# ML estimates for real and hypothetical materials (not first-principles results)

Formula	Space group	Case	Theory	Remark	Result
gadolinium molybdenum oxide Gd2Mo4O15	P21/c, #14	(100) face, from the bulk band edges	ML-r2SCAN+U	-	ionization potential 8.6 eV
zinc silicate (11-20)/CuBS2 (101)	-	-	ML-r2SCAN+rVV10	this method failed a lab check	work per unit area to separate the interface into two free surfaces 1.0 J/m^2
Y6Zr3Al7Cu5	P4/mmm	-	ML-r²SCAN	-	estimated electronic band gap 0.0 eV
titanium carbide/germanium (110) interface	-	-	ML-r²SCAN	-	interface energy E_int 0.7 J/m^2
SrPuBr6	R-3	-	ML-r2SCAN+rVV10	-	hole effective mass m_p* 4 m_e
RhIn/aluminum phosphide (001) interface	-	-	ML-r²SCAN	-	interface energy E_int 0.8 J/m^2
ferroelectric orthorhombic zirconia (100) contacted by PrHg (100)	-	-	ML-r2SCAN+rVV10 with HSE06 band edges	this method failed a lab check; 4f levels left out	electron injection barrier 0.8 eV
glassy Si0.41Zn0.37Sn0.22O1.63	-	-	ML-r2SCAN+rVV10	a learned potential made the glass	Young modulus 85 GPa
niobium boride Nb2B3	Cmcm, #63	(151) face	ML-r²SCAN	-	surface energy γ 2.8 J/m^2
rubidium copper fluoride RbCuF5	P-1, #2	-	ML-r²SCAN	-	electron effective mass m* 1.8 m_e
AgMoO8TeV	P-1, #2	-	ML-r²SCAN	-	ΔE_f -1.7 eV/atom
RuAl(110) on TiSi(210) (FeB structure)	-	-	ML-r2SCAN+rVV10	this method failed a lab check	reversible work per unit area to separate the interface into two free surfaces 3.8 J/m^2
dysprosium iridium phosphide DyIrP2	Cmcm, #63	(113) face	ML-r²SCAN	-	electron work function 4.2 eV
Ni6FeO7	C2/c	-	ML-r2SCAN+U	-	ΔE_f -1.3 eV/atom
Fe2AlTe	P-3m1	-	ML-r²SCAN	-	ΔE_f -0.1 eV/atom
terbium zinc cadmium arsenide Tb10Zn3Cd2As20	I4/mmm, #139	-	ML-r²SCAN	-	ρ(300 K) 30 micro-ohm cm
Bi2O13Se5	P-1, #2	-	ML-r2SCAN+rVV10	-	hole effective mass m_p* 5 m_e
glassy Se0.44S0.25Sb0.19Ga0.12	-	-	ML-r2SCAN+rVV10	a learned potential made the glass	Young modulus 22 GPa
erbium nickel arsenide ErNi4As2	P42/mnm, #136	-	ML-r²SCAN	-	Drude plasma frequency 2.9 eV
amorphous Hf89P11 oxide	-	-	ML-r2SCAN+rVV10	a learned potential made the glass	Young modulus 134 GPa
glassy S0.48As0.31Ge0.13Te0.08	-	-	an ML model of a learned potential	-	mass density (ρ) 3.3 g cm⁻³
zinc indium gallium oxide ZnInGaO4	R3m, #160	hydrogen on the oxygen site	ML-DD-RSH-CAM	further charges may be stable	trap level E_t − E_v (+1/0) 4.3 eV
magnesium niobium oxide Mg3NbO4	P-1, #2	-	ML-r²SCAN	-	electron effective mass m* 1.0 m_e
V9W5Se24	Pmm2	-	ML-r²SCAN	-	ΔE_f -0.8 eV/atom
amorphous Sn36Si2Se42Te20	-	-	ML-r2SCAN+D3	a learned potential made the glass	estimated bandgap energy with band tails omitted 1.2 eV
Sr2MoO5	Pnma	Sr migration by the vacancy mechanism, charge: 2, path: the easiest	ML-HSE06 on a learned potential's paths	-	migration barrier E_m 1.1 eV
GaAs/In0.5Al0.5As on In0.75Al0.25P(001)	-	-	ML-HSE06 with spin–orbit coupling	this method failed a lab check	conduction-band edge of In0.5Al0.5As above that of GaAs 0.2 eV
scandium(III) sulfide (001)/CZTS (001)	-	-	ML-r2SCAN+rVV10	this method failed a lab check	work per unit area to separate the interface into two free surfaces 1.2 J/m^2
α-Cr	-	calcium dissolved at low concentration	ML-r²SCAN	-	solution energy relative to the elemental solute 3.7 eV
amorphous Al43Bi35Ge22 oxide	-	-	ML-r2SCAN with HSE06's shift	a learned potential made the glass; this method failed a lab check	estimated Tauc band gap 4.0 eV
In0.5Ga0.5As0.125Sb0.875/AlAs0.5Sb0.5 interface, (001) orientation, at the in-plane lattice constant of InSb	-	-	ML-HSE06 with spin–orbit coupling	this method failed a lab check	valence-band edge of In0.5Ga0.5As0.125Sb0.875 above that of AlAs0.5Sb0.5 0.3 eV
WCu2S4 (2L)	-	-	ML-r2SCAN+rVV10	this method failed a lab check	energy per unit area required to separate the layers 0.28 J/m^2